GaAs (space group F4̄3m), point defect S_As; ML-DD-RSH-CAM (remark: further charges may be stable); transition level ε(+/0) measured from the VBM: 1.49 eV
Hf₂Pt₉In (space group P4/mmm); ML-r2SCAN; bulk elastic modulus: 237 GPa
(211) GdCrB₄ surface (space group Pbam); ML-r2SCAN; E_vac − E_F: 3.91 eV
Au₄In₂Si (space group P2₁/m); ML-r2SCAN; estimated band gap E_g: 0.00 eV
78.6Al₂O₃·21.4SiO₂ glass; ML-r2SCAN (remark: a learned potential made the glass); estimated E_gap (incl. tail states): 4.21 eV
P2/c Lu2WO6(101) on C2/c GdNbO4(110), fit 2; ML-r2SCAN+rVV10 with HSE06 band edges (remark: 4f levels left out); E_v(film) - E_v(substrate): -0.29 eV
Sb₁₇Te₇₄Se₉ glass; ML-r2SCAN with HSE06's shift (remark: a learned potential made the glass; this method failed a lab check); estimated E_Tauc: 0.52 eV
(011) PbLa₇SbAl₇O₂₄ surface (space group P1); ML-r2SCAN; surface energy γ: 1.26 J/m^2
film of RhTe₂ on AlGaAs₂(110); ML-r2SCAN with HSE06 band edges (remark: this method failed a lab check); n-type barrier height: 1.04 eV
TaB₂(101̄2) grown on ScTaO₄(010); ML-r2SCAN+rVV10 (remark: this method failed a lab check); work of separation (WoS): 1.87 J/m^2
interface between Ta(110) and VB(111) (CrB type); ML-r2SCAN+rVV10 (remark: this method failed a lab check); interfacial cleavage energy: 5.34 J/m^2
Mg₅Be₆RuRh₇ (space group P4/mmm); ML-r2SCAN; plasma energy ħω_p: 5.68 eV